Crystal	Space group	Functional	Highest plasma frequency [eV]
monoclinic Fe2Sb9Te6P3	P2_1/m	ML-DFT (r2SCAN)	1.56
hexagonal ZrZn2Sn	P-62m	ML-DFT (r2SCAN)	4.75
monoclinic Zr2Mn17	Cm	ML-DFT (r2SCAN)	1.37
rhombohedral CaCo3	R-3m	ML-DFT (r2SCAN)	3.86
Cu3Ca(PO4)4	Pm	ML-r2SCAN+U	1.05
orthorhombic HfPdCu2	Cmcm	ML-DFT (r2SCAN)	4.61
rhombohedral Pd2Te3	R-3m	ML-DFT (r2SCAN)	5.20
rhombohedral Sc4Ru2Zn	R-3m	ML-DFT (r2SCAN)	3.72
La2Pt4Ga3Sn	C2/m	ML-DFT (r2SCAN)	4.72
orthorhombic V3Cu2Zn4	Cccm	ML-DFT (r2SCAN)	4.56
tetragonal SrRuSi3	I4mm	ML-DFT (r2SCAN)	4.55
Dy5Ti2Ga6SiPt2	I4mm	ML-DFT (r2SCAN)	2.50